These calculated values have been blurred a little, so none is exact

diamond cubic Si in Fd-3m, S substituting for Si paired with the Pt_Si substitutional defect at nearest-neighbour distance
functional: approximate HSE06
energy lowering upon pairing, Pt_Si(-1) + S_Si(0) + e⁻ → Pt_Si–S_Si(-2): 1.93 eV

monoclinic HfO2, Ba on Hf's site next to interstitial Li
functional: approximate HSE06
remark: the host may rearrange around Ba_Hf(0)
neutral-state association energy: 4.52 eV

4H-SiC in P63mc, extra, interstitial F atom beside a C interstitial
functional: approximate HSE06
remark: the host may rearrange around C_i–F_i(0)
binding energy (positive if they attract) (C_i(+1) + F_i(-1) → C_i–F_i(0)): 1.73 eV

α-Al2O3, Ca_Al-Ge_Al pair
functional: approximate HSE06
remark: some electrons of Ca_Al–Ge_Al(-4) may be the host's own; some electrons of Ge_Al(-3) may be the host's own
binding energy (positive if they attract) (Ca_Al(-1) + Ge_Al(-3) → Ca_Al–Ge_Al(-4)): -0.76 eV

zinc-blende GaAs in F-43m, arsenic replacing a gallium atom next to selenium in place of one arsenic atom
functional: approximate HSE06
binding energy when E_F lies at mid-gap: 0.55 eV

tetragonal SnO, F_O-In_Sn complex
functional: approximate HSE06
reaction energy gain for F_O(+1) + In_Sn(-1) → F_O–In_Sn(0): 0.42 eV

bulk 2H-WSe2, one N atom in place of a host Se atom directly beside O substituting for Se
functional: approximate HSE06
binding energy (attraction positive) for N_Se(-1) + O_Se(0) → N_Se–O_Se(-1): 0.07 eV